Task: estimate the ML-r2SCAN meta-GGA result for the (112) facet of NiTeO4 (Cmcm).
Answer: ionization energy 7.24 eV

Q: What does ML-r2SCAN meta-GGA give for the (10-10) facet of K3VO4 (tripotassium orthovanadate) (P6_3mc)?
A: The ionization energy is 4.24 eV.

Q: What does ML-r2SCAN meta-GGA give for the (11-20) facet of CaScAsF2 (P6_3mc)?
A: The ionization energy is 4.12 eV.

Q: What does ML-r2SCAN meta-GGA give for the (10-1) facet of RaPbZrTcO6 (C2/c)?
A: The ionization energy is 3.62 eV.

Q: What does ML-r2SCAN meta-GGA give for the (100) facet of Th10Pb3O26 (P2/c)?
A: The ionization energy is 6.09 eV.

Q: What does ML-r2SCAN meta-GGA give for the (111) surface of Tl3YO6 (Ia-3)?
A: The ionization energy is 6.19 eV.

Task: estimate the ML-r2SCAN meta-GGA result for the (21-34) facet of KMgBr3 (R-3).
Answer: ionization energy 6.60 eV

Q: What does ML-r²SCAN+rVV10 give for the (110) facet of Rb3NaU2Se6 (C2/m)?
A: The ionization energy is 3.34 eV.

Task: estimate the ML-r²SCAN+rVV10 result for the (10-2) facet of PbTeO3 (lead(II) tellurite) (P2_1/m).
Answer: ionization energy 5.44 eV

Task: estimate the ML-r2SCAN meta-GGA result for the (11-20) facet of InAlAsP (R3m).
Answer: ionization energy 5.45 eV

Q: What does ML-r²SCAN+U give for the (110) facet of CaFeGaO4 (Imma)?
A: The ionization energy is 4.93 eV.

Task: estimate the ML-r2SCAN meta-GGA result for the (001) facet of La2ZnO4 (Cmce).
Answer: ionization energy 4.95 eV

Q: What does ML-r2SCAN meta-GGA give for the (11-1) facet of ScSbO4 (C2/c)?
A: The ionization energy is 7.07 eV.

Task: estimate the ML-r2SCAN meta-GGA result for the (010) surface of Sr2Ti4PtPbO12 (P-1).
Answer: ionization energy 4.88 eV

Task: estimate the ML-r²SCAN+rVV10 result for the (312) facet of Mg5TeSe4 (I-4).
Answer: ionization energy 6.23 eV

Q: What does ML-r2SCAN meta-GGA give for the (20-1) surface of NaBiZrO5 (C2/c)?
A: The ionization energy is 5.93 eV.

Q: What does ML-r2SCAN meta-GGA give for the (100) facet of GaIn2N3 (P4_2/mcm)?
A: The ionization energy is 5.22 eV.

Q: What does ML-r2SCAN meta-GGA give for the (111) facet of K3VMo3O13·2H2O (C2/m)?
A: The ionization energy is 6.76 eV.

Task: estimate the ML-r²SCAN+rVV10 result for the (010) facet of ZnCdTe2 (Pbam).
Answer: ionization energy 5.48 eV

Q: What does ML-r2SCAN meta-GGA give for the (21-31) facet of AuAl31O48 (R3)?
A: The ionization energy is 6.60 eV.

Q: What does ML-r2SCAN meta-GGA give for the (102) surface of LiMg2GaS4 (I-42m)?
A: The ionization energy is 6.25 eV.

Task: estimate the ML-r²SCAN+rVV10 result for the (010) surface of Sr2MnHfS5 (Cmc21).
Answer: ionization energy 5.41 eV

Task: estimate the ML-r²SCAN+rVV10 result for the (010) facet of NaCaAlF6 (P-1).
Answer: ionization energy 8.69 eV

Task: estimate the ML-r2SCAN meta-GGA result for the (100) surface of LaFeO3 (Pbcm).
Answer: ionization energy 5.10 eV

Task: estimate the ML-r²SCAN+rVV10 result for the (01-13) facet of CdZn3S4 (P3m1).
Answer: ionization energy 6.22 eV

Task: estimate the ML-r²SCAN+rVV10 result for the (100) surface of C12H16Br2O2 (P-1).
Answer: ionization energy 5.54 eV

Task: estimate the ML-r2SCAN meta-GGA result for the (102) facet of MgAl2GeN4 (I-42m).
Answer: ionization energy 5.18 eV

Q: What does ML-r2SCAN meta-GGA give for the (101) facet of Sr2LaTaO6 (Pm)?
A: The ionization energy is 4.57 eV.

Task: estimate the ML-r2SCAN meta-GGA result for the (0001) surface of BaAlBO4 (R3).
Answer: ionization energy 4.06 eV

Task: estimate the ML-r²SCAN+rVV10 result for the (0001) facet of RhSCl (P-3m1).
Answer: ionization energy 6.40 eV

Q: What does ML-r2SCAN meta-GGA give for the (310) facet of Lu3(SbO3)2F3 (C2/c)?
A: The ionization energy is 5.89 eV.

Q: What does ML-r2SCAN meta-GGA give for the (11-1) facet of SnP4O12 (C2/c)?
A: The ionization energy is 8.35 eV.